Properties predicted by machine learning for possibly hypothetical materials

[ML-r²SCAN+U] holmium chromate(V) (HoCrO4) in I4122, No. 98 (remark: without LO-TO splitting): ω_max(Γ) = 894 cm^-1
[ML-HSE] AcSe2Tl in R-3m, No. 166, point defect v(Se) (remark: further charges may be stable): (+/0) thermodynamic transition level above the valence band edge = 1.38 eV
[ML-r²SCAN with hybrid band edges] 1L WSe2 covered by a-Zr0.9Ge0.1O2 (remark: a learned potential made the glass; this method failed a lab check): electron barrier height = 1.03 eV
[ML-r²SCAN] non-crystalline silicon aluminum oxide (Si0.81Al0.19O1.905) (remark: a learned potential made the glass): ΔEf = -2.93 eV/atom
[ML-HSE] AgCr2GaO8 in C2/m, No. 12, point defect Cr(Ga) (remark: further charges may be stable): (0/−) thermodynamic transition level above the valence band edge = 2.37 eV
[ML-r²SCAN+rVV10] non-crystalline Zr-Ti-Te-O (cation ratio Zr:Ti:Te = 36:32:32) (remark: a learned potential made the glass): energy of formation = -2.72 eV/atom
[ML-r²SCAN] V3Bi on amorphous Al2O3 with 7 O/nm² between them (remark: a learned potential made the glass; this method failed a lab check): effective work function (EWF) = 4.65 eV
[ML-r²SCAN+U+rVV10] Cl6KMoRb2 in Fm-3m, No. 225: average electron effective mass = 1.21 m_0
[ML-r²SCAN+rVV10] AgISZn in R3c, No. 161: shear modulus G = 12.6 GPa
[ML-HSE] HfS24Si11 in P-1, No. 2: estimated Eg = 2.98 eV
[ML-r²SCAN] CoIn5Zr2 in P42/mnm, No. 136: estimated Eg = 0.00 eV
[ML-HSE] nickel orthotitanate (Ni2TiO4) in P4322, No. 95, point defect H(i) (remark: further charges may be stable): (+/0) thermodynamic transition level above the valence band edge = 2.92 eV
[ML-r²SCAN] Ho4Rh7Ge6 in Im-3m: shear modulus G = 87 GPa
[ML-r²SCAN] amorphous SiO2/HfO2 with an oxide layer of 75% Be and 25% Nb (remark: a learned potential made the glass; this method failed a lab check; the HfO2 is largely crystalline): Vth change = 0.086 V
[ML-HSE] Ba3O7Ti2 in I4/mmm, No. 139: electronic contribution to the dielectric constant = 4.76
[ML-HSE] Ba2Ca2P2O in I4/mmm: electronic contribution to the dielectric constant = 6.70
[ML-r²SCAN+rVV10 with HSE06 band edges] hexagonal InN(0001)A/hexagonal BN(0001) junction: VBO (InN − BN) = 0.33 eV
[ML-r²SCAN] amorphous Ti72Al28 oxynitride with 47% N (remark: a learned potential made the glass): static relative permittivity εr = 27.3
[ML-r²SCAN+rVV10, without spin-orbit coupling, over all directions] Ba3O5Se2Sn2 in I4/mmm, No. 139: average electron effective mass = 0.198 m_0
[ML-r²SCAN] Hf3O12SnTi2 in Cmmm, No. 65, (010) surface plane: nitrogen adsorption energy calculated with the r²SCAN functional = 2.60 eV
[ML-r²SCAN] Ca6LuO18Sb3Sc2 in P-3m1, No. 164: static dielectric constant ε0 = 23.2
[ML-r²SCAN+rVV10] C17H19AsO2Bi in P-1, No. 2: average electron effective mass = 4.6 m_0
[ML-r²SCAN] non-crystalline As-Ge-Te (32 at.% Ge and 21 at.% Te, balance As) (remark: a learned potential made the glass): static relative permittivity εr = 21.9
[ML-r²SCAN] IrAl8 in I4/mmm: shear modulus G = 44.3 GPa